Rough figures, taken from calculations and perturbed at random.

If you need the hole barrier from the first layer into the second for the InGaAs (In content 37.5%)/InAs heterojunction grown on In0.6875Al0.3125As(001), approximate HSE06 + SOC gives about 0.12 eV.
The segregation energy (from the interior of AlAs) that approximate HSE06 hybrid DFT assigns to Se in place of As at the interface of AlAs on GaAs(001) (1.56×10¹⁴ per cm²) is about 0.0 eV.
We report the approximate HSE06 hybrid DFT shift of the band offsets (Si0.5Ge0.5 less Si) for Sn replacing Ge or Si at the interface between Si0.5Ge0.5 and the Si(001) substrate (areal density 1.69 × 10¹⁴ cm⁻²) (remark: the alloy is an ordered stand-in) as 0.00 eV.
When a CdPSe3/HfNI heterobilayer is treated with approximate r2SCAN+rVV10 with HSE06 band edges, the electron barrier from the lower sheet into the upper is 0.31 eV.
For reference, the approximate HSE06 hybrid DFT transition level above valence band (+1/0) for C replacing N paired with O replacing N in AlN is about 0.66 eV.
Estimated migration barrier (in all three dimensions) for Mo-vacancy-assisted migration of Mo-site Ta in Mo (approximate r2SCAN meta-GGA): 1.42 eV.
For a system consisting of S in place of N at the interface of AlN on GaN(0001) (2.85×10¹⁴ per cm²), the approximate r2SCAN meta-GGA segregation energy (from the interior of GaN) is about 0.13 eV.
The approximate r2SCAN+rVV10 with HSE06 band edges data give the valence offset (film less substrate) for the tetragonal CdZnTe2(100) [zincblende (110)]/cubic K2Pt(110) heterojunction as 0.32 eV.
